Estimated by a model fitted to DFT

According to ML-r2SCAN+rVV10, Fm-3m Pt(100) on Pnnm CaCl2(010) (remark: this method failed a lab check: work of separation) has a work of separation per unit area of 0.81 J/m². At the ML-r2SCAN+rVV10 level, SmRh(110) (Pm-3m) deposited on CuGaSe2(101) (I-42d) (remark: this method failed a lab check: work of separation) shows a work of separation per unit area of 1.91 J/m². According to ML-r2SCAN+rVV10, Cu2ZnSnS4(001) (I-4) deposited on MgO(100) (Fm-3m) has a work of separation per unit area of 0.57 J/m². According to ML-r2SCAN+rVV10, Fe3Si(111) (Fm-3m) deposited on NbAs(103) (I41md) has a work of separation per unit area of 3.1 J/m². According to ML-r2SCAN+rVV10, P63/mmc Hf(10-11) on Pm-3m CsCl(110) (remark: this method failed a lab check: work of separation) has a work of separation per unit area of 0.8 J/m². At the ML-r2SCAN+rVV10 level, CuAu(101) bonded to baddeleyite-structured HfO2(111) (remark: this method failed a lab check: a work of adhesion's change between two substrates) shows an interface separation energy of 0.89 J/m². At the ML-r2SCAN+rVV10 level, GeS(100) (Pnma) deposited on BaMg2P2(0001) (P-3m1) shows a work of separation per unit area of 0.62 J/m². According to ML-r2SCAN+rVV10, Tc(0001) (P63/mmc) deposited on BaNb7O9(001) (P4/mmm) has a work of separation per unit area of 1.85 J/m². At the ML-r2SCAN+rVV10 level, CoSn(0001) (P6/mmm) deposited on PbSb2O6(11-20) (P-31m) (remark: this method failed a lab check: work of separation) shows a work of separation per unit area of 2.54 J/m². At the ML-r2SCAN+rVV10 level, TbZn(110) (Pm-3m) deposited on ScB2(10-11) (P6/mmm) shows a work of separation per unit area of 2.47 J/m². According to ML-r2SCAN+rVV10, Au(110) (Fm-3m) deposited on BeSiN2(010) (Pna21) (remark: this method failed a lab check: work of separation) has a work of separation per unit area of 1.38 J/m². According to ML-r2SCAN+rVV10, YSi2(10-11) (P6/mmm) deposited on MgGeP2(110) (I-42d) (remark: this method failed a lab check: work of separation) has a work of separation per unit area of 1.17 J/m². At the ML-r2SCAN+rVV10 level, Cd(10-11) (P63/mmc) deposited on TiN(100) (Fm-3m) shows a work of separation per unit area of 0.99 J/m². At the ML-r2SCAN+rVV10 level, SrSn(010) (Cmcm) deposited on BiTaO4(110) (Pnna) (remark: this method failed a lab check: work of separation) shows a work of separation per unit area of 1.51 J/m². According to ML-r2SCAN+rVV10, I4/mmm VNi3(101) on Pmn21 Cu2MgSiSe4(110) (remark: this method failed a lab check: work of separation) has a work of separation per unit area of 2.38 J/m². At the ML-r2SCAN+rVV10 level, Ti3AlN(100) (Pm-3m) deposited on LiBr(100) (Fm-3m) (remark: this method failed a lab check: work of separation) shows a work of separation per unit area of 0.59 J/m². At the ML-r2SCAN+rVV10 level, Ni3Sn4(100) (C2/m) deposited on Sn(100) (I41/amd) shows a work of separation per unit area of 2.05 J/m². At the ML-r2SCAN+rVV10 level, TiS3(10-1) (P21/m) deposited on Si(110) (Fd-3m) shows a work of separation per unit area of 1.64 J/m². At the ML-r2SCAN+rVV10 level, Ir2Si(001) (Pnma) deposited on PtSe2(0001) (P-3m1) shows a work of separation per unit area of 1.2 J/m². According to ML-r2SCAN+rVV10, Ti3AlN(100) (Pm-3m) deposited on MoO2(100) (P42/mnm) has a work of separation per unit area of 2.87 J/m². According to ML-r2SCAN+rVV10, V3Sb(100) (Pm-3n) deposited on Pd4S(001) (P-421c) has a work of separation per unit area of 4.26 J/m². According to ML-r2SCAN+rVV10, Co(100) (Fm-3m) deposited on Zr2Ni(110) (I4/mcm) has a work of separation per unit area of 4.31 J/m². According to ML-r2SCAN+rVV10, Im-3m Ta(111) on I4/mmm Pr2O2Te(101) (remark: this method failed a lab check: work of separation) has a work of separation per unit area of 1.82 J/m². At the ML-r2SCAN+rVV10 level, Rh2S3(010) (Pbcn) deposited on Sr2NBr(10-14) (R-3m) shows a work of separation per unit area of 1.39 J/m². At the ML-r2SCAN+rVV10 level, La(111) bonded to Sc-terminated ScB2(11−21) (remark: this method has passed no lab check, and failed one on pairs that react) shows an interface separation energy of 2.02 J/m². According to ML-r2SCAN+rVV10, Pt(111) bonded to GaN(11−20) (remark: this method failed its lab check) has an interface separation energy of 2.26 J/m². At the ML-r2SCAN+rVV10 level, P6322 Ni3N(0001) on Pm-3m SrTiO3(100) (remark: this method failed a lab check: work of separation) shows a work of separation per unit area of 1.84 J/m². At the ML-r2SCAN+rVV10 level, RuB2(001) (Pmmn) deposited on Ti2O3(11-20) (R-3c) shows a work of separation per unit area of 2.97 J/m². According to ML-r2SCAN+rVV10, Cmcm YGe(111) on R-3m LiPb(10-11) has a work of separation per unit area of 1.24 J/m². According to ML-r2SCAN+rVV10, Cmcm SrSn(010) on P63/mmc Tm(10-10) has a work of separation per unit area of 1.18 J/m². At the ML-r2SCAN+rVV10 level, SrHCl(001) (P4/nmm) deposited on ThOS(001) (P4/nmm) shows a work of separation per unit area of 0.81 J/m². At the ML-r2SCAN+rVV10 level, V(100) (Im-3m) deposited on InSe(0001) (P63/mmc) (remark: this method failed a lab check: work of separation) shows a work of separation per unit area of 1.94 J/m².